Machine-learning estimates, not calculations

Formula, Space group, Case, Theory, Remark, Result
β-Ga2O3, C2/m, Ag on Ga's site next to Fe on Ga's site, estimated HSE06, -, "complex binding energy, Ag_Ga(+1) + Fe_Ga(+1) → Ag_Ga–Fe_Ga(+2) 0.02 eV"
m-HfO2, -, 1NN complex of Cd on the Hf sublattice with Li at an interstitial site, surrogate HSE06, -, binding energy (positive if they attract) (Cd_Hf(0) + Li_i(+1) → Cd_Hf–Li_i(+1)) 0.46 eV
bixbyite Sc2O3, -, W substituting for Sc beside Ti substituting for Sc, ML-HSE06, shallow levels aren't counted, 0/-1 level relative to the VBM 4.96 eV
elemental silicon (Si), -, substitutional Zr paired with a vanadium interstitial defect, ML-HSE06 hybrid DFT, -, Eb for Zr_Si (q = 0) + vanadium_i (q = +1) -> (Zr_Si–vanadium_i) (q = +1) (positive if bound) 0.49 eV
wurtzite AlN, P63mc, complex of substitutional As on the N sublattice and B replacing an Al atom, ML-estimated HSE06, -, charge-neutral pair binding energy 1.19 eV
4H-SiC, -, Y_C-Cu_i pair, ML-estimated HSE06, shallow levels aren't counted, transition level below conduction band (+1/0) 1.64 eV
monoclinic ZrO2, P21/c, "extra, interstitial H atom beside Si replacing a Zr atom", ML-estimated HSE06, -, binding energy (positive if they attract) (Fermi level at mid-gap) 0.7 eV
θ-Al2O3, -, Re_Al substitutional defect adjacent to a vacancy on the Al sublattice, ML-predicted HSE06, shallow levels aren't counted, ε(+1/0) above the valence band maximum 0.81 eV
rutile TiO2, P42/mnm, Li_i defect in the first coordination shell of Si at a site normally held by O, ML-predicted HSE06, shallow levels aren't counted, position of the +1/0 level above the VBM 2.77 eV
wurtzite GaN, -, nearest-neighbor pair of a manganese interstitial and a Be_Ga substitution, ML-predicted HSE06, -, charge-conserving binding energy for Be_Ga(-1) + Mn_i(0) → Be_Ga–Mn_i(-1) 0.7 eV
bulk 2H-WS2, -, single Cd atom replacing W adjacent to substitutional Cl on the S site, ML-estimated HSE06, -, binding energy (positive if they attract) (Cd_W(-3) + Cl_S(0) → Cd_W–Cl_S(-3)) 1.42 eV
rock-salt MgO, -, "interstitial B, q = +1", estimated r2SCAN, -, hopping barrier for long-range diffusion 1.97 eV